Within ML-HSE06 with spin–orbit coupling, the interface of AlAs1−xSbx (x = 0.5625) with In0.1875Al0.8125As0.5Sb0.5 (substrate: In0.625Al0.375As(001)) (remark: this method failed a lab check) is found to have a ΔEv (AlAs0.4375Sb0.5625 relative to In0.1875Al0.8125As0.5Sb0.5) of -0.06 eV.
Within ML-HSE06 with spin–orbit coupling, the interface of Si with GaAs (substrate: Si0.75Ge0.25(110)) (remark: this method failed a lab check) is found to have a ΔEv (Si relative to GaAs) of -0.42 eV.
Within ML-HSE06 with spin–orbit coupling, the interface of In0.625Al0.1875Ga0.1875As with Hg0.25Zn0.4375Cd0.3125S (substrate: InP(001)) (remark: this method failed a lab check) is found to have a ΔEv (In0.625Al0.1875Ga0.1875As relative to Hg0.25Zn0.4375Cd0.3125S) of 0.91 eV.
Within ML-HSE06 with spin–orbit coupling, the interface of Ge with Al0.0625Ga0.9375As0.5625P0.4375 (substrate: GaAs0.8125Sb0.1875(110)) (remark: this method failed a lab check) is found to have a ΔEv (Ge relative to Al0.0625Ga0.9375As0.5625P0.4375) of 0.73 eV.
Within ML-HSE06 with spin–orbit coupling, In0.875Ga0.125As/In0.0625Al0.9375Sb on InAs(001) (remark: this method failed a lab check) is found to have a ΔEv (In0.875Ga0.125As relative to In0.0625Al0.9375Sb) of -0.26 eV.
Within ML-HSE06 with spin–orbit coupling, the interface of AlxGa1−xAs (x = 0.875) with Al0.25Ga0.75As0.75Sb0.25 (substrate: Ge(110)) (remark: this method failed a lab check) is found to have a ΔEv (Al0.875Ga0.125As relative to Al0.25Ga0.75As0.75Sb0.25) of -0.80 eV.
the interface of HgxZn1−xS (x = 0.3125) with Si (substrate: Si(001)) was studied in ML-HSE06 with spin–orbit coupling (remark: this method failed a lab check), where its ΔEv (Hg0.3125Zn0.6875S relative to Si) equals -0.75 eV.
the interface of In0.75Ga0.25As0.9375P0.0625 with AlAs1−xSbx (x = 0.5) (substrate: InAs(001)) was studied in ML-HSE06 with spin–orbit coupling (remark: this method failed a lab check), where its ΔEv (In0.75Ga0.25As0.9375P0.0625 relative to AlAs0.5Sb0.5) equals 0.05 eV.
the interface of In0.5Al0.0625Ga0.4375As with InP (substrate: Ge(110)) was studied in ML-HSE06 with spin–orbit coupling (remark: this method failed a lab check), where its ΔEv (In0.5Al0.0625Ga0.4375As relative to InP) equals 0.43 eV.
the interface of Hg0.5Cd0.3125Mg0.1875Se with InxAl1−xSb (x = 0.3125) (substrate: GaSb(110)) was studied in ML-HSE06 with spin–orbit coupling (remark: this method failed a lab check), where its ΔEv (Hg0.5Cd0.3125Mg0.1875Se relative to In0.3125Al0.6875Sb) equals -1.13 eV.
Within ML-HSE06 with spin–orbit coupling, In0.5Ga0.5Sb/In0.625Al0.375As0.375Sb0.625 on InP(001) (remark: this method failed a lab check) is found to have a ΔEv (In0.5Ga0.5Sb relative to In0.625Al0.375As0.375Sb0.625) of 0.46 eV.
Si0.75Ge0.25/Si0.8125Ge0.1875 on Si(001) was studied in ML-HSE06 with spin–orbit coupling (remark: this method failed a lab check), where its ΔEv (Si0.75Ge0.25 relative to Si0.8125Ge0.1875) equals 0.06 eV.